# A fitted model's guesses for possibly hypothetical materials (not simulated directly)

We ran ML-DFT (r2SCAN) on an amorphous SiO₂/HfO₂ stack with an oxide layer whose cations are 50% calcium and 50% lutetium (remark: a learned potential made the glass; this method failed a lab check; the HfO2 is largely crystalline) and found that its threshold voltage shift is -0.593 V.